compound, theory, result
"P2₁2₁2₁ BeO₂H₂(101)/Fm3̄m BaF₂(110), lattice match 2", ML-r2SCAN+rVV10 with HSE06 band edges, valence band lineup (BeO₂H₂ measured from BaF₂) 0.9 eV
Cmcm BaPdS₂(110)/Fdd2 PdF₄(010), ML-r2SCAN+rVV10 with HSE06 band edges, valence band lineup (BaPdS₂ measured from PdF₄) 1.6 eV